Estimated by a model fitted to DFT

1. monoclinic ZrO2, first-neighbour pair formed by the Cu_i defect and a single O vacancy: ML-estimated HSE06 fixed-charge binding energy (q = -2) 1.23 eV
2. β-Ga2O3 [C2/m], substitutional N on the O sublattice beside Al replacing a Ga atom: ML-estimated HSE06 binding energy of the +2 complex -0.32 eV
3. wurtzite AlN, complex of magnesium at an aluminum site and a scandium atom occupying an aluminum site: ML-predicted HSE06 association energy for Mg_Al(-1) + Sc_Al(0) → Mg_Al–Sc_Al(-1) 0 eV
4. cubic BN, Lu at a site normally held by B immediately neighbouring one F atom in place of a host N atom: ML-HSE06 charge-conserving binding energy for F_N(+2) + Lu_B(0) → F_N–Lu_B(+2) 1.69 eV
5. monoclinic HfO2 [P21/c], Se replacing an O atom next to interstitial H: ML-estimated HSE06 binding energy (positive if they attract) (Se_O(0) + H_i(-1) → Se_O–H_i(-1)) 0.37 eV
6. germanium, complex of Si at a Ge site and an extra, interstitial Fe atom: surrogate HSE06 Fermi-level-dependent binding energy at mid-gap 0.07 eV
7. HfZrO4 [Pc], substitutional F on the O sublattice next to Fe on the Zr site, an ordered alloy: ML-HSE06 binding energy in the neutral charge state 4.47 eV
8. bixbyite Y2O3, substitutional N on the O site and the Ag_Y substitutional defect on neighbouring sites: surrogate HSE06 binding energy associated with Ag_Y(-2) + N_O(0) → Ag_Y–N_O(-2) 0.61 eV
9. zinc-blende SiGe, As_Si-Nb_Ge pair, an ordered alloy: ML-estimated HSE06 binding energy (positive if they attract) (As_Si(+1) + Nb_Ge(-1) → As_Si–Nb_Ge(0)) 0.94 eV
10. bixbyite Sc2O3, F substituting for O adjacent to Be substituting for Sc: surrogate HSE06 binding energy (positive if they attract) (Be_Sc(-1) + F_O(-1) → Be_Sc–F_O(-2)) 0.42 eV
11. 4H-SiC, Co on C's site next to In on C's site: ML-predicted HSE06 energy lowering upon pairing, Co_C(0) + In_C(-1) → Co_C–In_C(-1) 0.55 eV
12. wurtzite GaN [P63mc], Sn on Ga's site next to interstitial O: ML-predicted HSE06 complex binding energy for total charge -1 1.06 eV
13. α-Al2O3, complex of Ga occupying one Al site and substitutional Na on the Al site at nearest-neighbour separation: ML-estimated HSE06 complex binding energy with E_F at the conduction band's bottom -1.18 eV
14. zinc-blende ZnS [F-43m], single O atom replacing S directly beside the Br-on-S substitution: ML-HSE06 binding energy for all-neutral constituents 0.22 eV
15. CaF2 [Fm-3m], C on Ca's site next to Zr on Ca's site: ML-estimated HSE06 binding energy of the complex formed via C_Ca(-2) + Zr_Ca(+2) → C_Ca–Zr_Ca(0) 2.56 eV
16. silicon, Hf_Si-Si_i complex: estimated HSE06 association energy for Hf_Si(0) + Si_i(+2) → Hf_Si–Si_i(+2) 0.76 eV